Estimates, from a fitted model

For each compound: ML-estimated band gap [eV]; ML-estimated volume per atom [Å³]; ML-estimated thermal conductivity [W/(m K)]; ML-estimated melting point [K]; ML-estimated formation enthalpy per atom [eV/atom]
BaCoCl4O12, 4.3 15.02 1.6 577 -0.63
Ga13Tl3S21 (Cm, monoclinic), 3.0 22.8 1.1 1203 -0.89
Cd0.97Al0.03O, 2.6 13.05 6.3 1584 -1.39
Ga1.85Cu0.43Se2.57, 1.8 23.2 3.4 1328 -0.70
V6Na3N11 (P213, cubic), 1.1 12.45 9 1269 -0.77
SiTiO4, 4.2 10.76 6.1 1677 -3.20
PrCrS0.06O2.94, 3.0 11.68 4.0 2587 -3.13
Zn0.96Mn0.04InGaSe4, 2.2 25.5 2.4 1286 -0.75
TiSr2Ge2O8, 4.3 14.37 1.8 1642 -2.77
VTa6Sb3S25, 1.4 24.2 1.2 1004 -0.69
Tl6CaSr8N12, 1.1 18.81 1.8 1225 -0.43
NaNbWSe6, 1.2 25.4 1.5 1043 -0.67
Er0.6Gd0.4VO4, 3.6 13.46 6.4 1942 -3.16
CdGe2O6Sr, 4.1 13.45 3.2 1582 -2.19
In4CdAs4S, 0.59 27.4 4.8 1227 -0.37
Co2B2P4S15, 2.4 21.1 3.0 876 -0.43
Y0.3Er0.7I3, 3.5 41.9 0.66 1114 -1.58
Al0.72In0.28N, 3.8 11.65 20 2239 -1.17
YbCsSi2H2O7, 4.3 13.37 2.9 1406 -2.74
Al2Si0.935O5.07F0.93H0.408, 8.5 9.42 6.7 1627 -3.29
Yb4TiO4Se4, 0.9 17.80 1.4 1728 -2.67
AgAsP2S6, 2.1 21.4 1.2 761 -0.27
Ca3Se2O, 3.9 21.9 4.7 2027 -2.56
KMn2SbSe6, 1.2 26.6 1.0 947 -0.62
Na2S0.85O0.15, 2.5 21.5 4.0 1244 -1.25
SbTeBr, 1.4 31.8 1.0 675 -0.33
Ba2V4(SO6)3, 2.1 13.13 1.9 1259 -2.33
CdIn1.88Al0.12S4, 2.4 22.5 2.5 1360 -0.82
Zn0.98Li0.02F2, 8.2 11.50 6.5 1200 -2.66
Ba0.92Hg0.08S, 3.3 31.5 1.7 1930 -2.24
Yb3Ag4BiS8, 1.5 21.5 0.69 1358 -1.12
Sr2BrAs, 2.1 32.7 2.0 1694 -1.83